ML estimates for materials that may not exist (not first-principles results)

ML-r2SCAN run on Sr₃Pr₄O₉ (C2/m, no. 12) finished: hole mass = 3.9 m_e
ML-HSE06 + SOC run on junction between GaAs and Al₀.₂₅Ga₀.₇₅P₀.₆₈₇₅Sb₀.₃₁₂₅ on a (001) GaAs substrate (remark: this method failed a lab check) finished: hole barrier from the first layer into the second = -0.07 eV
ML-r2SCAN with HSE06 band edges run on PdPb₂ contact to Si(100), with interfacial Ti (remark: this method failed a lab check) finished: electron barrier = 0.52 eV
ML-r2SCAN run on glassy Bi₀.₅₃B₀.₄₇O₁.₅ (remark: a learned potential made the glass) finished: static dielectric constant = 17.5
ML-HSE06 + SOC run on InAs0.5P0.5/AlAs0.75Sb0.25 on InAs(001) (remark: this method failed a lab check) finished: electron barrier from the first layer into the second = 0.66 eV
ML-r2SCAN+rVV10 run on K₂Co(C₂O₄)₂·4H₂O (P2₁/c, no. 14) finished: estimated band gap = 1.92 eV
ML-r2SCAN run on LiMgIrH₆ (P4̄3m, no. 215) finished: mean lattice thermal conductivity with one isotope of each element at 300 K by the Boltzmann equation in r2SCAN = 3.8 W/(m K)
ML-r2SCAN run on Ni₅RhGa₂ (Pmn2₁, no. 31) finished: energy of formation = -0.27 eV per atom
ML-r2SCAN run on C₅H₅AgClN₃O₃(011) slab (P2₁2₁2, no. 18) finished: ionization potential = 5.73 eV
ML-r2SCAN+rVV10 run on CsYZn₂Cl₈ (R3̄, no. 148) finished: mean electron mass = 3.4 electron masses
ML-r2SCAN run on NbCu on amorphous ZrO2 (remark: a learned potential made the glass) finished: unrelaxed work of separation = 2.04 J/m²
ML-r2SCAN with hybrid band edges run on a-Nb₀.₉Si₀.₁O₂.₄₅ gate dielectric on Si (remark: a learned potential made the glass; this method failed a lab check) finished: electron barrier = 0.20 eV
ML-r2SCAN+rVV10 with HSE06 band edges run on monoclinic Cu₂SnS₃(010)/rhombohedral SbI₃(0001) heterointerface finished: valence offset (film less substrate) = 0.90 eV
ML-r2SCAN+rVV10 run on two-layer CrP₂Pd₇ slab (remark: this method failed a lab check) finished: work of separation = 0.449 J/m²
an ML model of a dielectric-dependent hybrid + SOC run on junction between PbHfO₃ and SrTi₀.₂₅Zr₀.₇₅O₃ on a (001) PbZr₀.₇₅Ti₀.₂₅O₃ substrate (remark: this method failed a lab check) finished: electron barrier from the first layer into the second = 0.23 eV
ML-r2SCAN run on Fe₆GaGe(112) slab (P4/mmm, no. 123) finished: work function = 4.70 eV
ML-r2SCAN run on MnAg₃Au₁₂ (P4/mmm, no. 123) finished: shear modulus = 23.3 GPa
ML-r2SCAN with HSE06 band edges run on Cs₂RbBiTe₃ (P2₁3, no. 198), Sr-for-Rb substitution, in the growth environment that most promotes this defect (remark: further charges may be stable) finished: formation energy with Fermi level in mid gap = 0.35 eV
ML-r2SCAN+rVV10 run on Pt₃Sn(111)/W₂C(111) interface (remark: this method failed a lab check) finished: work of separation = 3.55 J/m²
ML-r2SCANh run on Lu2Zn2O5 (I41/a) (remark: without LO-TO splitting) finished: top optical phonon = 623 cm⁻¹
an ML model of a dielectric-dependent hybrid + SOC run on junction between PbTi₀.₂₅Zr₀.₇₅O₃ and KTaO₃ on a (001) KNbO₃ substrate (remark: this method failed a lab check) finished: electron barrier from the first layer into the second = -0.42 eV
ML-r2SCAN+rVV10 run on two-layer PdSeS slab (remark: this method failed a lab check) finished: work of separation = 0.413 J/m²
ML-r2SCAN run on AlO (Immm, no. 71), at T = 300 K finished: isotopically pure lattice thermal conductivity = 41 W/(m K)
ML-r2SCAN run on ReCd on a-HfO₂ (remark: a learned potential made the glass; this method failed a lab check) finished: effective work function = 3.83 eV